Estimated by a model fitted to DFT

{"formula": "3C-SiC", "case": "tungsten hopping between interstitial positions, neutral", "xc": "estimated DFT-r2SCAN", "migration barrier [eV]": 2.13}
{"formula": "α-quartz SiO2", "case": "lithium-carbon pair (Li(i)–C(i))", "xc": "surrogate DFT-HSE06", "remark": "shallow levels aren't counted", "charge-state transition level (3+/2+) referenced to the VBM [eV]": 1.07}
{"formula": "Ga1 In1 O4 Zn1", "sg": "P2/m, #10", "case": "lanthanum-germanium pair (La(Zn)–Ge(Zn)), chemically ordered alloy", "xc": "ML-estimated DFT-HSE06", "E_b (positive = bound) for (Ge(Zn)-La(Zn))^{3+} formed from Ge(Zn)^{2+} + La(Zn)^{+} [eV]": -0.52}
{"formula": "hexagonal BN", "case": "cobalt-lutetium pair (Co(i)–Lu(B))", "xc": "surrogate DFT-HSE06", "E_b (positive = bound) for E_F at midgap [eV]": 0.86}
{"formula": "C", "sg": "Fd-3m, #227", "case": "chromium-silicon pair (Cr(i)–Si(C))", "xc": "ML-DFT-HSE06", "remark": "shallow levels aren't counted", "charge-state transition level (+/0) referenced to the VBM [eV]": 3.65}
{"formula": "polar orthorhombic HfO2", "case": "palladium hopping between interstitial positions, +2 charge state", "xc": "estimated DFT-HSE06", "migration barrier [eV]": 2.34}
{"formula": "cubic Sc2O3", "sg": "Ia-3", "case": "As on O's site next to Se on O's site", "xc": "estimated DFT-HSE06", "E_b (positive = bound) for neutral pair from neutral constituents [eV]": 0.72}
{"formula": "theta-Al2O3", "sg": "C2/m, #12", "case": "carbon-barium pair (C(O)–Ba(Al))", "xc": "surrogate DFT-HSE06", "remark": "shallow levels aren't counted", "charge-state transition level (3+/+) referenced to the VBM [eV]": 2.31}
{"formula": "rhombohedral LaAlO3", "sg": "R-3c, #167", "case": "rhenium-nitrogen pair (Re(Al)–N(O))", "xc": "ML-estimated DFT-HSE06", "remark": "shallow levels aren't counted", "charge-state transition level (-/2-) referenced to the VBM [eV]": 4.96}
{"formula": "monoclinic ZrO2", "sg": "P21/c, #14", "case": "magnesium-lutetium pair (Mg(Zr)–Lu(Zr))", "xc": "ML-predicted DFT-HSE06", "E_b (positive = bound) for (Lu(Zr)-Mg(Zr))^{-} formed from Lu(Zr)^{-} + Mg(Zr)^{0} [eV]": 0.4}
{"formula": "zircon-type ZrSiO4", "case": "bromine hopping between interstitial positions, -1 charge state", "xc": "estimated DFT-HSE06", "migration barrier [eV]": 0.15}
{"formula": "β-Ga2O3", "case": "vacancy-mediated tungsten diffusion on the gallium sublattice, neutral", "xc": "ML-DFT-r2SCAN", "migration barrier [eV]": 3.08}
{"formula": "anatase TiO2", "case": "silicon-aluminum pair (Si(Ti)–Al(Ti))", "xc": "ML-DFT-HSE06", "remark": "shallow levels aren't counted", "charge-state transition level (0/-) under the CBM [eV]": 2.78}
{"formula": "ordered Hf0.5Zr0.5O2", "sg": "Pc, #7", "case": "lithium-beryllium pair (Li(Hf)–Be(Zr)), chemically ordered alloy", "xc": "ML-predicted DFT-HSE06", "E_b (positive = bound) for Fermi level at the host's own trapped hole's level [eV]": 1.26}
{"formula": "β-Si3N4", "case": "zirconium-phosphorus pair (Zr(Si)–P(Si))", "xc": "surrogate DFT-HSE06", "remark": "shallow levels aren't counted", "charge-state transition level (2-/3-) referenced to the VBM [eV]": 5}